1. In2Sr3P4 (#15), In_P defect: ML-r²SCAN with HSE06 band edges (remark: further charges may be stable) transition level above valence band (+1/0) 0.4 eV
2. Sr2Hf7O16 (R-3), interstitial Hf: ML-HSE06 hybrid DFT (remark: further charges may be stable) transition level above valence band (+1/0) 5.0 eV
3. AgInSe2 (silver indium selenide) (#122), Pb_In defect: ML-DD-RSH-CAM (remark: further charges may be stable) transition level above valence band (+1/0) 1.0 eV
4. ZnPb2O3 (#44), V_O defect: ML-DD-RSH-CAM (remark: further charges may be stable) transition level above valence band (+1/0) 2.1 eV
5. CuO (Fm-3m), Mn on Cu's site: ML-DD-RSH-CAM (remark: further charges may be stable) transition level above valence band (+1/0) 2.3 eV
6. BaTi2O5 (barium dititanate) (#62), Nb_Ti defect: ML-HSE06 hybrid DFT (remark: further charges may be stable) transition level above valence band (+1/0) 3.9 eV
7. SnCuLa3Se3 (#9), Se_Cu defect: ML-r²SCAN with HSE06 band edges (remark: further charges may be stable) transition level above valence band (+1/0) 0.5 eV
8. SrGeTeO6 (#149), F_O defect: ML-HSE06 hybrid DFT (remark: further charges may be stable) transition level above valence band (+1/0) 3.9 eV
9. MgCeN2 (#62), Sn_Mg defect: ML-DD-RSH-CAM (remark: further charges may be stable) transition level above valence band (+1/0) 2.0 eV
10. Ag2CdGeSe3S (Cm), Sb on Ge's site: ML-HSE06 hybrid DFT (remark: further charges may be stable) transition level above valence band (+1/0) 0.8 eV
11. Bi2Ti2O7 (bismuth pyrotitanate) (#12), Ti_i defect: ML-DD-RSH-CAM (remark: further charges may be stable) transition level above valence band (+1/0) 4.1 eV
12. ordered Sn0.125Ge0.875S (#160), As_Ge defect: ML-r²SCAN+rVV10 with HSE06 band edges (remark: further charges may be stable) transition level above valence band (+1/0) 0.9 eV